Surrogate-model predictions for possibly hypothetical materials.

| Formula | Space group | System | Method | Surface energy [J/m²] |
|---|---|---|---|---|
| Cu3AgSn6 | I4/mmm | (001) surface | ML-r2SCAN | 0.43 |
| WGeAs (131) | C2/m | - | ML-LDA | 1.73 |